According to ML-HSE06 hybrid DFT, KNa2Ti4Ni16O26 (R3) has a predicted E_gap of 0.3 eV.
According to ML-r²SCAN+rVV10, glassy Si25.6Na6.9Sr3.1Y2.7O61.8 (remark: a learned potential made the glass) has a formation energy per atom (E_form) of -3.0 eV per atom.
At the ML-r²SCAN+rVV10 level, the (110) surface of Ag2Al2Se3S (C2) shows an E_surf of 0.6 J/m^2.
According to ML-r²SCAN+rVV10, Cs6ScCrCS2O2 (P3m1) has a G-modulus of 8 GPa.
According to ML-DD-RSH-CAM, antisite aluminum on the sulfur sublattice (Al(S)) in ordered In0.5Al0.5S (C2/c) (remark: further charges may be stable) has a (0/-) acceptor level above the valence band of 1.0 eV.
At the ML-r2SCAN meta-GGA level, TaTi3Nb2Ga4Fe8 (P-1) shows a predicted E_gap of 0.0 eV.
At the ML-r2SCAN meta-GGA level, the (20-3) Y6BiAs2S3 surface (C2/m) shows an E_surf of 0.7 J/m^2.
At the ML-r²SCAN+rVV10 level, the (001) Ba2C2Te surface (I4_1/amd) shows an E_surf of 0.4 J/m^2.
According to ML-r²SCAN+rVV10 with HSE06 band edges, Pb (111) bonded to ZnGa2O4 (001) has a Schottky barrier Φn of 0.7 eV.
According to ML-r²SCAN with HSE06 band edges, the NiSi2/O-terminated diamond (110) interface (remark: this method failed a lab check) has a Schottky barrier Φn of 3.1 eV.
At the ML-r2SCAN meta-GGA level, Ca2Ir2Ag (Immm) shows a compression modulus of 95 GPa.
According to ML-r²SCANh, Pr14Ti12O45 (P-3) has an electronic contribution to the dielectric constant of 5.1.
According to ML-r2SCAN meta-GGA, LiNd6O4(BO3)3F2 (P-1) has a G-modulus of 57 GPa.
According to ML-r²SCAN with HSE06's shift, glassy Si27.3Mg13.5O41.5N17.8 (remark: a learned potential made the glass; this method failed a lab check) has a predicted Tauc band gap of 5.4 eV.
According to ML-r2SCAN meta-GGA, a neutral O vacancy in La2FeGaO6 (P21/c) (O-rich) has a formation energy E_f of 4.9 eV.
At the ML-r2SCAN meta-GGA level, the W5Si3/InGaAs2 (001) interface shows a specific interface energy γi of 1.5 J/m^2.
According to ML-r²SCAN+D3, amorphous Sb5Ge6Te89 (remark: a learned potential made the glass) has a predicted bandgap without tail states of 0.9 eV.
According to ML-r2SCAN meta-GGA, Zr6MnAu (I4/mmm) has an ωp of 3.3 eV.
According to ML-r²SCAN+rVV10 with HSE06 band edges, the cubic LaN (100)/tetragonal SrHCl (001) heterointerface has an Ev(LaN) - Ev(SrHCl) of 3.9 eV.
At the ML-r²SCANh level, ScAl3P4 (P-43m) (remark: without LO-TO splitting) shows a maximum zone-center phonon frequency (no LO-TO splitting) of 446 1/cm.
According to ML-HSE06 hybrid DFT, In2SnTeO8 (P-1) has a predicted E_gap of 2.5 eV.
At the ML-r²SCAN+rVV10 level, the (102) SeK4Sb4 surface (C2/m) shows an E_surf of 0.3 J/m^2.
At the ML-r2SCAN meta-GGA level, a neutral In vacancy in NiTe2In (Fm-3m) (In-rich) shows a formation energy E_f of 0.3 eV.
According to ML-r²SCAN+rVV10, glassy antimony-tellurium-sulfur (42 at.% Sb, 23 at.% Te and 35 at.% S) (remark: a learned potential made the glass) has a volumetric mass density of 4.9 g cm⁻³.
At the ML-DFT (PBEsol) level, Hf4InPdC2 (Cmme) shows a G-modulus of 85 GPa.
According to ML-r²SCAN+rVV10, cubic PbSe (100) on a SiC (111)A (F-43m) substrate, fit 2 (remark: this method failed a lab check) has a work of separation of 2.3 J/m^2.
According to ML-r²SCAN+rVV10 with HSE06 band edges, Pt(111) on NaTaO3(010) (orthorhombic perovskite structure) has a Schottky barrier Φn of 1.3 eV.
At the ML-r²SCAN+rVV10 with HSE06 band edges level, Y (0001) bonded to quartz-structured GeO2 (0001) shows a Schottky barrier Φn of 0.7 eV.
At the ML-r2SCAN meta-GGA level, the (010) IrAs surface (Pnma) shows a work function Φ of 5.0 eV.
According to ML-HSE06 with spin–orbit coupling, In0.6875Al0.3125As/AlAs on In0.5625Al0.4375P(001) (remark: this method failed a lab check) has an Ec(AlAs) - Ec(In0.6875Al0.3125As) of 0.3 eV.
At the ML-r2SCAN meta-GGA level, CaLa2ErFe4Ge8 (P-43n) shows an ωp of 1.6 eV.
According to ML-r2SCAN meta-GGA, amorphous As63Sr37 oxide (remark: a learned potential made the glass) has a predicted band gap including tail states of 3.4 eV.